{"compound": "AgTl2PaSe4", "space_group": "P2/m", "method": "ML-r2SCAN+rVV10", "electron effective mass [m_e]": 3.9}
{"compound": "Sn4Sr3BaO12", "space_group": "P4/mmm", "method": "ML-r²SCAN", "electronic permittivity by r2SCAN": 4.03}